ML-r2SCAN meta-GGA predicts that amorphous Co73Ge12Nb10Ta5 (remark: a learned potential made the glass; the modulus is about 15% above a fully relaxed glass's) has an elastic modulus of 155 GPa. ML-r²SCAN+rVV10 predicts that melt-quenched amorphous Si25.7B8.1Ca2.9O57N6.3 (remark: a learned potential made the glass) has an elastic modulus of 65 GPa.